{"compound": "Rh3 Si1", "space_group": "I4/mmm, no. 139", "method": "ML-r²SCAN", "hyperbolic bandwidth [eV]": 0.000}
{"compound": "Al2 Br12 I9 Ta3", "space_group": "P-1, no. 2", "method": "ML-r2SCAN+rVV10", "band gap pressure coefficient [meV/GPa]": -63}
{"compound": "Ba2Ta2O7", "space_group": "P-1", "method": "ML-r²SCAN", "calculated density [g/cm³]": 6.44}
{"compound": "Ag2 Cu1 F6 Mg1", "space_group": "P21/c, no. 14", "method": "ML-r2SCAN shifted to the HSE06 gap", "theoretical maximum power conversion efficiency of a 0.5 μm thick solar cell from direct absorption [%]": 0.0}
{"compound": "CsCa2IO6", "space_group": "P41212", "method": "ML-HSE", "estimated lowest direct energy gap with spin–orbit effects [eV]": 4.35}
{"compound": "Be1 Hg4 Te5", "space_group": "I-4, no. 82", "method": "ML-HSEsol", "magnetization M [μ_B/atom]": 0.000}
{"compound": "Mn1 N2 Te1 U1", "space_group": "I4mm, no. 107", "method": "ML-r²SCAN", "hole eff. mass (c direction) [m0]": 2.31}
{"compound": "Ge1 Na2 Po2 S10 U1", "space_group": "R3, no. 146", "method": "ML-r2SCAN+rVV10 shifted to the HSE06 gap", "direct-transition absorption onset at α = 10 × 10⁴ cm⁻¹ [eV]": 2.49}
{"compound": "Cs5 Li30 O18 Sb5 Se12", "space_group": "R-3m, no. 166", "method": "ML-r2SCAN shifted to the HSE06 gap", "ν_d": 16.1}
{"compound": "B2 Cs2 Fe3 H3 O10", "space_group": "I-4, no. 82", "system": "absolute temperature 300 K", "method": "ML-r²SCAN", "median heat-carrier MFP [nm]": 13.6}
{"compound": "Ba2 Cs1 O3", "space_group": "Immm, no. 71", "method": "ML-r²SCAN", "V/N [A^3/atom]": 22.9}
{"compound": "Ag1 Al5", "space_group": "Cmmm, no. 65", "method": "ML-r²SCAN", "absorption cross section per particle volume (C_abs/V) for a small sphere immersed in water, 700 to 1350 nm [μm²/μm³]": 1.24}